single-layer WSSe (Se side down)/Sb (0001) interface by ML-r2SCAN+rVV10 → unrelaxed W_sep 0.25 J m-2
amorphous Si25.8Zr13.9O21.7N38.6 by ML-r2SCAN+rVV10 (remark: a learned potential made the glass) → Young's modulus of elasticity 160 GPa
NaSbO3–SrZr0.5Ge0.5O3 heterointerface grown on GdScO3(001) by an ML model of a dielectric-dependent hybrid + spin-orbit coupling (remark: this method failed a lab check) → CBO (SrZr0.5Ge0.5O3 relative to NaSbO3) 3.84 eV
ZrSc4N5(001) slab in I4/mmm, #139 by ML-r2SCAN → surface energy per unit area 1.41 J m-2
AlK3As2 in P-1, #2, gallium replacing arsenic (Ga_{As}) by ML-HSE06 (remark: further charges may be stable) → acceptor level (0/−1) above Ev 0.69 eV
Y2RhCu in P-3m1, #164 by ML-r2SCAN+rVV10 → elastic shear modulus 29.5 GPa
C4H4MnN8O2 in P2_1/c, #14 by ML-r2SCAN+rVV10 (remark: without LO-TO splitting) → highest phonon wavenumber at q = 0 (without LO–TO splitting) 3239 cm-1
LiTaOF4 in P4/n by ML-r2SCAN (remark: without LO-TO splitting) → highest phonon wavenumber at q = 0 (without LO–TO splitting) 869 cm-1
Fm-3m CaF2(110) on Fm-3m CoSi2(111) by ML-r2SCAN+rVV10 (remark: this method failed a lab check) → work of separation 0.74 J m-2
SiO2 (101) (P4_12_12)/hexagonal SrCuAs (0001) junction by ML-r2SCAN+rVV10 (remark: this method failed a lab check) → work of separation 2.02 J m-2
Nb2CaO6(20-1) slab in C2/m, #12 by ML-RPBE → hydrogen adsorption energy calculated with the RPBE functional 1.04 eV
Rb21Be3Si28RuAu7(110) slab in Pmmn, #59, from the bulk band edges by ML-r2SCAN → ionisation energy 2.40 eV
a-Zn0.7Y0.3O0.7N0.3 in contact with GaAs by ML-r2SCAN with hybrid band edges, after melting in r2SCAN (remark: this method failed a lab check) → CBO (Zn0.7Y0.3O0.7N0.3 relative to GaAs) 0.03 eV
amorphous GeSiTeSe (atomic ratio Ge:Si:Te:Se = 31:7:18:44) by ML-r2SCAN (remark: a learned potential made the glass) → DC dielectric constant 13.1
Sn14H26N2O10 in P1, #1 by ML-r2SCAN+rVV10 → formation energy -0.59 eV per atom
Au2InGaS4 in I-4 by ML-r2SCAN → elastic shear modulus 17.6 GPa
RbSrTaMnO6 in Cmmm by ML-r2SCAN → elastic shear modulus 117 GPa
C4H4CaO6 in C2/c, #15, oxygen vacancy hopping, ion charge: -2, path: the easiest by ML-HSE06 on a learned potential's paths → activation barrier for hopping 0.80 eV
AuPd8Ge2 in C2/m, #12 by ML-r2SCAN → formation energy -0.31 eV per atom
monoclinic Ba2Bi2O5 (100)/cubic Ge (111) by ML-r2SCAN+rVV10 with HSE06 band edges → VBO (Ba2Bi2O5 relative to Ge) -2.12 eV
C8H16Mn3N6O16 in P-1, #2 by ML-r2SCAN+U+rVV10 → hole effective mass 16.5 m₀
Bi3In4Sb(100) slab in Fm-3m, #225 by ML-r2SCAN+rVV10 → electron work function 4.33 eV
R-3m CdCN2(01-12) on Cmc21 Bi2SiO5(100) by ML-r2SCAN+rVV10 (remark: this method failed a lab check) → work of separation 0.95 J m-2
Ca2Rb3Cl7 in I4/mmm, #139 by ML-r2SCAN+rVV10 → CBM effective mass 0.47 m₀
olivine-type ZnLu2S4(201) slab by ML-r2SCAN+rVV10 → surface energy per unit area 0.91 J m-2
NbSr2TlO6(100) slab in P2_1/c, #14 by ML-r2SCAN → ionisation energy 6.01 eV
Nb7VMoRu2 in P-1 by ML-r2SCAN → formation energy -0.19 eV per atom
amorphous In18.6Ga12.7Zn11O57.8 by ML-r2SCAN+rVV10 (remark: a learned potential made the glass) → Young's modulus of elasticity 105 GPa
BaTl3Rb3I8 in R-3m, #166 by ML-r2SCAN+rVV10 → formation energy -1.36 eV per atom
ZrMo2/Si (001) metal-semiconductor junction, with Er segregation by ML-r2SCAN with HSE06 band edges (remark: this method failed a lab check; 4f levels left out) → Ec − EF at the interface 0.26 eV
Sn in I41/amd, dilute Si solute by ML-r2SCAN → solution energy relative to the elemental solute 0.95 eV
Ni6VAs4 in I4/mmm, #139 by ML-r2SCAN → K0 152 GPa